{"compound": "Hg0.625Zn0.375Te/Zn0.0625Cd0.9375Se0.125Te0.875 on CdTe(001)", "method": "ML-HSE06 with spin–orbit coupling", "remark": "this method failed a lab check", "hole barrier from the first layer into the second [eV]": 0.38}
{"compound": "TiV3Cr3FeGe4Ru4", "space_group": "R3m", "method": "ML-r²SCAN", "plasma frequency [eV]": 1.75}
{"compound": "AuCs6H5 (11-1)", "space_group": "No. 12", "system": "from the bulk band edges", "method": "ML-r²SCAN", "ionization energy [eV]": 2.99}
{"compound": "Ga2SeS", "space_group": "No. 62", "method": "ML-r²SCAN", "predicted band gap [eV]": 1.97}
{"compound": "Cd(0001)/monolayer α-In2Se3 (tetrahedral In down) contact", "method": "ML-r²SCAN+rVV10", "unrelaxed work of separation [J/m²]": 0.36}
{"compound": "Al0.6875Ga0.3125As0.3125Sb0.6875/In0.4375Al0.5625As0.25Sb0.75 heterojunction (substrate: GaSb(110))", "method": "ML-HSE06 with spin–orbit coupling", "remark": "this method failed a lab check", "hole barrier from the first layer into the second [eV]": -0.11}
{"compound": "Pb6ZrTbLa3O14", "space_group": "No. 41", "method": "ML-r²SCAN", "hole mass [m_e]": 1.26}
{"compound": "Pr2K4PoSe2S4", "space_group": "No. 35", "method": "ML-r²SCAN", "remark": "4f levels left out", "predicted band gap [eV]": 1.24}
{"compound": "bodieite (Bi2SO10Te2)", "system": "point defect Cl_{O}", "method": "ML-HSE06", "remark": "further charges may be stable", "transition level above valence band (+1/0) [eV]": 3.13}
{"compound": "a-Ge-Mg-Y-O (cation ratio Ge:Mg:Y = 80:16:4)", "method": "ML-HSE06", "remark": "a learned potential made the glass", "predicted gap with tail states [eV]": 4.53}
{"compound": "Ir(111)/GaN(11−20) (wurtzite type) interface", "method": "ML-r²SCAN+rVV10 with HSE06 band edges", "electron barrier [eV]": 1.53}
{"compound": "InAs/In0.125Ga0.875As0.6875Sb0.3125 heterojunction (substrate: GaAs0.0625Sb0.9375(001))", "method": "ML-HSE06 with spin–orbit coupling", "remark": "this method failed a lab check", "hole barrier from the first layer into the second [eV]": -0.40}
{"compound": "Lu3Si on amorphous Al2O3 with 4.5 O/nm² between them", "method": "ML-r²SCAN", "remark": "a learned potential made the glass", "unrelaxed work of separation [J/m²]": 3.58}
{"compound": "Co3Si7", "space_group": "Im-3m", "method": "ML-r²SCAN", "shear modulus [GPa]": 119}
{"compound": "Ge2CN4", "space_group": "No. 55", "system": "N/C site exchange, charge: 0", "method": "ML-r²SCAN", "energy to exchange two nearby atoms [eV]": 2.95}
{"compound": "amorphous Hf51Nb25Te24 oxide", "method": "ML-r²SCAN+rVV10", "remark": "a learned potential made the glass", "Young's modulus [GPa]": 92}
{"compound": "Rb12Cs6H2IBr15", "space_group": "No. 12", "method": "ML-r²SCAN+rVV10", "mean electron effective mass [m_e]": 0.60}
{"compound": "Ag4Cd2Al2Ge2S11", "space_group": "No. 4", "system": "neutral point defect V_{S}, S-rich limit", "method": "ML-r²SCAN", "formation energy [eV]": 1.79}
{"compound": "Pd(001)/Mo5Si3(101) (W5Si3 type) interface", "method": "ML-r²SCAN+rVV10", "remark": "this method failed a lab check", "work of separation [J/m²]": 4.50}
{"compound": "a-Se-As-Sn-Ge (39 at.% As, 9 at.% Sn and 6 at.% Ge, balance Se)", "method": "ML-r²SCAN+rVV10", "remark": "a learned potential made the glass", "density [g/cm³]": 4.72}
{"compound": "post-spinel trimanganese tetraoxide", "method": "ML-r²SCAN+U", "hole mass [m_e]": 5.0}
{"compound": "Cu6SrSb4", "space_group": "No. 12", "method": "ML-PBEsol", "bulk modulus [GPa]": 78}
{"compound": "K3Os(SO2)(CN)4·H2O", "space_group": "P-1", "system": "(100) surface, from the bulk band edges", "method": "ML-r²SCAN+rVV10", "ionization energy [eV]": 4.94}
{"compound": "AgBS2", "space_group": "Pna21", "method": "ML-r²SCAN", "remark": "without LO-TO splitting", "highest zone-center phonon frequency [cm-1]": 696}